Estimated by a model fitted to DFT

crystal, method, remark, work of separation [J/m²]
tetragonal molybdenum monoboride (001) on top of orthorhombic zinc chloride (010), ML-predicted r²SCAN+rVV10, this method failed a lab check: work of separation, 0.88
hexagonal PtSn(10-10) on top of cubic perovskite potassium magnesium hydride (110), ML-predicted r²SCAN+rVV10, this method failed a lab check: work of separation, 0.86
hexagonal molybdenum mononitride (10-10) on top of monoclinic zirconium tritelluride (001), ML-predicted r²SCAN+rVV10, -, 0.81
orthorhombic ruthenium diphosphide (101) on top of orthorhombic palladium diselenide (001), ML-predicted r²SCAN+rVV10, -, 1.22